Machine-learning estimates, not calculations

[ML-r²SCAN] zinc-blende BN, diffusion of B-site Ge via B vacancies, 2- charge state: migration barrier = 3.56 eV
[ML-estimated r²SCAN] CaF2 (Fm-3m), Ge migration by the vacancy mechanism, fluorite-type, on Ca's site, paired with a vacancy of Ca, charge -2: migration barrier = 1.75 eV
[estimated r²SCAN] 3C-SiC, Ru interstitial migration, 1+ charge state: migration barrier = 2.17 eV
[estimated r²SCAN] tetragonal ZrO2, vanadium interstitial migration, neutral charge state: migration barrier = 1.94 eV
[surrogate r²SCAN] TiC (Fm-3m), Ni migration by the vacancy mechanism, rock-salt, on C's site, paired with a vacancy of C: migration barrier = 4.49 eV
[ML-r²SCAN] monoclinic HfO2, C interstitial migration, 2+ charge state: migration barrier = 1.3 eV
[ML-estimated HSE06] wurtzite AlN, Si interstitial migration, 2+ charge state: migration barrier = 1.39 eV
[ML-estimated HSE06] Al2O3 (R-3c), P migration by the vacancy mechanism, corundum, on O's site, paired with a vacancy of O, charge -1: migration barrier = 4.89 eV
[surrogate r²SCAN] zircon-type ZrSiO4, La interstitial migration, 3+ charge state: migration barrier = 1.58 eV
[surrogate r²SCAN] zinc-blende ZnTe, diffusion of Zn-site Sn via Zn vacancies, neutral charge state: migration barrier = 1.5 eV
[ML-predicted r²SCAN] zinc-blende GaP, diffusion of P-site Te via P vacancies, 2+ charge state: migration barrier = 2.96 eV
[ML-HSE06] wurtzite BeO, Ga interstitial migration, 3+ charge state: migration barrier = 1.5 eV
[ML-r²SCAN] zinc-blende ZnSe, Nb interstitial migration, 1+ charge state: migration barrier = 1.03 eV
[ML-estimated HSE06] rutile GeO2, Mn interstitial migration, neutral charge state: migration barrier = 0.47 eV
[ML-predicted HSE06] bixbyite Y2O3, Se interstitial migration, neutral charge state: migration barrier = 1.23 eV
[estimated r²SCAN] zinc-blende CdTe, Ru interstitial migration, 1+ charge state: migration barrier = 0.66 eV
[ML-predicted HSE06] cuprite Cu2O, Ru interstitial migration, 3+ charge state: migration barrier = 1.1 eV
[ML-predicted r²SCAN] zinc-blende BAs, diffusion of B-site Cd via B vacancies, 2+ charge state: migration barrier = 3.51 eV
[surrogate HSE06] bulk 2H-WSe2, Hf interstitial migration, 2+ charge state: migration barrier = 1.7 eV
[estimated r²SCAN] orthorhombic NiSi, diffusion of Ni-site C via Ni vacancies: migration barrier = 2.04 eV
[estimated r²SCAN] zinc-blende AlAs, diffusion of As-site P via As vacancies, 1- charge state: migration barrier = 2.52 eV
[estimated r²SCAN] YF3 (Pnma), Zr migration by the interstitial mechanism, orthorhombic, charge +4: migration barrier = 2.32 eV
[ML-estimated HSE06] zircon-type HfSiO4, Sr interstitial migration, 2+ charge state: migration barrier = 0.47 eV
[surrogate HSE06] orthorhombic Si2N2O, S interstitial migration, 2+ charge state: migration barrier = 0.98 eV